Neural-network predictions for materials that may not exist:

AgPO3 (silver metaphosphate) in P4/mbm, no. 127; ML-HSE06 hybrid DFT; birefringence 0.030
intermetallic Y3Al4Ga8Au15 in P4/nmm, no. 129; ML-r2SCAN meta-GGA; highest plasma frequency 5.52 eV
rubidium sodium tantalum oxide RbNa2TaO4 in I-42m, no. 121; ML-r2SCAN meta-GGA; r2SCAN gap without the coupling 4.70 eV
intermetallic Nb2Pt9Mg in P4/mmm, no. 123; ML-r2SCAN meta-GGA; cohesive energy 6.20 eV/atom